Machine-learning estimates, not calculations

With ML-predicted DFT-r2SCAN, we obtain for diffusion of interstitial nitrogen in rutile germania (3- charge state) a migration barrier of 1.58 eV.
Calculations on a pair made of phosphorus replacing oxygen and fluorine replacing oxygen (PO–FO) in HZO (HfZrO4) [Pc, #7] (ordered mixed crystal) with estimated DFT-HSE06 (remark: shallow levels aren't counted) yield a transition level (+4/+2) above Ev of 2.3 eV.
Calculations on a pair made of a boron interstitial and tungsten replacing boron (B_i–W_B) in zinc-blende boron nitride with surrogate DFT-HSE06 (remark: shallow levels aren't counted) yield a triple donor level (+3/+2) below Ec of 4.51 eV.
With ML-predicted DFT-HSE06, we obtain for a pair made of a vacancy on the silicon sublattice and carbon replacing oxygen (VSi–CO) in α-quartz silica [P3_221, #154] a pairing energy (neutral pair from neutral constituents, energy released on pairing) of 6.77 eV.
With estimated DFT-HSE06, we obtain for a pair made of an iron interstitial defect and magnesium replacing gallium (Fe_i–Mg_Ga) in IGZO (InGaZnO4) [P2/m, #10] (ordered mixed crystal) a pairing energy (Mg_Ga^{-1} + Fe_i^{+2} ⇌ (Mg_Ga-Fe_i)^{+1}, energy released on pairing) of 1.12 eV.
Calculations on diffusion of interstitial tin in β-silicon nitride (4+ charge state) with estimated DFT-HSE06 yield a migration barrier of 0.6 eV.
With ML-DFT-HSE06, we obtain for a pair made of substitutional sulfur and substitutional palladium (SSi–PdSi) in diamond cubic silicon a pairing energy (Pd_Si^{-1} + S_Si^{+1} ⇌ (Pd_Si-S_Si)^{0}, energy released on pairing) of 1.72 eV.
Calculations on a pair made of nitrogen replacing oxygen and arsenic replacing hafnium (NO–AsHf) in monoclinic hafnia with surrogate DFT-HSE06 (remark: shallow levels aren't counted) yield a transition level (+4/0) below Ec of 4.12 eV.
Calculations on Pt on Si's site next to interstitial Cl in 4H-SiC [P63mc] with ML-predicted DFT-HSE06 yield a pairing energy (neutral pair from neutral constituents, energy released on pairing) of 3.2 eV.
Calculations on a pair made of tantalum replacing gallium and sulfur replacing nitrogen (TaGa–SN) in wurtzite gallium nitride [P6_3mc, #186] with ML-predicted DFT-HSE06 (remark: shallow levels aren't counted) yield a double donor level (+2/+1) above Ev of 2.12 eV.
Calculations on a pair made of lutetium replacing aluminum and lanthanum replacing aluminum (LuAl–LaAl) in alpha-aluminum oxide with estimated DFT-HSE06 (remark: shallow levels aren't counted) yield a double donor level (+2/+1) above Ev of 0.37 eV.
With ML-predicted DFT-HSE06, we obtain for a pair made of substitutional titanium and substitutional sulfur (TiC–SC) in diamond (carbon) a pairing energy (neutral pair from neutral constituents, energy released on pairing) of 1.26 eV.
With estimated DFT-HSE06, we obtain for a pair made of a fluorine interstitial defect and titanium replacing gallium (F_i–Ti_Ga) in β-gallium(III) oxide [C2/m, #12] a pairing energy (neutral pair from neutral constituents, energy released on pairing) of 2.99 eV.
Calculations on vacancy-assisted diffusion of substitutional palladium on silicon sites in C54 titanium disilicide with surrogate DFT-r2SCAN yield a migration barrier of 1.29 eV.
Calculations on diffusion of interstitial silver in tetragonal zirconium dioxide (1+ charge state) with ML-DFT-r2SCAN yield a migration barrier of 1.63 eV.
Calculations on a pair made of a hydrogen interstitial defect and manganese replacing gallium (H_i–Mn_Ga) in zinc-blende gallium arsenide with ML-estimated DFT-HSE06 (remark: shallow levels aren't counted) yield a donor level (+1/0) above Ev of 0.07 eV.
Calculations on a pair made of a nitrogen interstitial defect and nitrogen replacing silicon (N_i–N_Si) in zinc-blende SiGe [F-43m, #216] (ordered mixed crystal) with estimated DFT-HSE06 yield a pairing energy (Fermi level at the conduction band minimum, energy released on pairing) of 0.77 eV.
Calculations on a pair made of a beryllium interstitial defect and substitutional hydrogen (Be_i–H_Ge) in diamond-cubic germanium [Fd-3m, #227] with ML-estimated DFT-HSE06 yield a pairing energy (H_Ge^{-3} + Be_i^{+2} ⇌ (H_Ge-Be_i)^{-1}, energy released on pairing) of 2.29 eV.
Calculations on a pair made of a vacancy on the aluminum sublattice and manganese replacing aluminum (VAl–MnAl) in wurtzite aluminum nitride with ML-estimated DFT-HSE06 yield a pairing energy (neutral pair from neutral constituents, energy released on pairing) of 0.72 eV.
Calculations on diffusion of interstitial boron in zinc-blende cadmium telluride (neutral charge state) with estimated DFT-r2SCAN yield a migration barrier of 0.72 eV.
Calculations on a pair made of an oxygen interstitial defect and strontium replacing gallium (O_i–Sr_Ga) in zinc-blende gallium phosphide [F-43m, #216] with ML-DFT-HSE06 (remark: shallow levels aren't counted) yield a donor level (+1/0) above Ev of 0.18 eV.
With estimated DFT-r2SCAN, we obtain for Te migration by the vacancy mechanism in Si2N2O [Cmc21] (orthorhombic, on N's site, paired with a vacancy of N, charge +2) a migration barrier of 4.37 eV.
With estimated DFT-HSE06, we obtain for a pair made of a vacancy on the oxygen sublattice and gallium replacing indium (VO–GaIn) in bixbyite indium(III) oxide a pairing energy (Ga_In^{0} + V_O^{+2} ⇌ (Ga_In-V_O)^{+2}, energy released on pairing) of 0.49 eV.
With surrogate DFT-HSE06, we obtain for Nb on Si's site next to Se on O's site in ZrSiO4 [I41/amd] a pairing energy (Nb_Si^{-1} + Se_O^{0} ⇌ (Nb_Si-Se_O)^{-1}, energy released on pairing) of 0.68 eV.
With ML-DFT-r2SCAN, we obtain for As migration by the vacancy mechanism in TiN [Fm-3m] (rock-salt, on Ti's site, paired with a vacancy of Ti) a migration barrier of 3.5 eV.
Calculations on Te migration by the interstitial mechanism in AlAs [F-43m] (zinc-blende, charge 0) with surrogate DFT-r2SCAN yield a migration barrier of 1.1 eV.
With estimated DFT-HSE06, we obtain for a pair made of antimony replacing tin and iodine replacing oxygen (SbSn–IO) in rutile tin dioxide [P4_2/mnm, #136] (remark: shallow levels aren't counted) a transition level (+4/+2) below Ec of 2.82 eV.
Calculations on a pair made of molybdenum replacing indium and aluminum replacing indium (MoIn–AlIn) in cubic indium phosphide [F-43m, #216] with ML-DFT-HSE06 yield a pairing energy (Al_In^{0} + Mo_In^{0} ⇌ (Al_In-Mo_In)^{0}, energy released on pairing) of -0.02 eV.